Crystal  Space group  Method  Efficiency of an ideal solar cell 0.5 μm thick by direct absorption [%]
K6Zn4In2Ge2O15  #156  ML-r2SCAN shifted to the HSE06 gap  3.6
RbMoCl6  #160  ML-r2SCAN+U+rVV10 shifted to the HSE06 gap  23.7
Sr2AcAlO5  #140  ML-r2SCAN shifted to the HSE06 gap  0.0
CaAs2F8  P-3m1  ML-r2SCAN+rVV10 shifted to the HSE06 gap  0.0
Re2PCl13  #11  ML-r2SCAN+rVV10 shifted to the HSE06 gap  7.1
C6H6ONBr  #4  ML-r2SCAN+rVV10 shifted to the HSE06 gap  0.0
LaKF4  #123  ML-r2SCAN shifted to the HSE06 gap  0.0
Na2CrCl4  #15  ML-r2SCAN+U shifted to the HSE06 gap  0.6
Cs2LiAgBr6  #164  ML-r2SCAN shifted to the HSE06 gap  27.2
Na2Er2TeS3  #5  ML-r2SCAN+rVV10 shifted to the HSE06 gap  3.0
C14H15ClCr2O2S  #2  ML-r2SCAN+rVV10 shifted to the HSE06 gap  0.5
UNBr  #129  ML-r2SCAN+rVV10 shifted to the HSE06 gap  23.3
Ba3CrSbWS9  P1  ML-r2SCAN+rVV10 shifted to the HSE06 gap  25.4
ScSnAuS4  #160  ML-r2SCAN+rVV10 shifted to the HSE06 gap  20.3
LiTlTiF6  #163  ML-r2SCAN shifted to the HSE06 gap  0.0
YMoO4I  P-1  ML-r2SCAN shifted to the HSE06 gap  4.7
HgAgZnH7  #14  ML-r2SCAN shifted to the HSE06 gap  4.3
Ba10Li2Ca5AgS12O6  C222  ML-r2SCAN shifted to the HSE06 gap  22.5
LaSeCl  #62  ML-r2SCAN+rVV10 shifted to the HSE06 gap  5.3
Mg4Ta2O9  P-3c1  ML-r2SCAN+U shifted to the HSE06 gap  0.0
Ra2YTa3TeO14  #5  ML-r2SCAN shifted to the HSE06 gap  0.0
Cu2C4As2H4InI2  P-1  ML-r2SCAN+rVV10 shifted to the HSE06 gap  15.6
KUNbS6  #149  ML-r2SCAN+rVV10 shifted to the HSE06 gap  22.5
Sc3Pb3O11  #6  ML-r2SCAN shifted to the HSE06 gap  21.2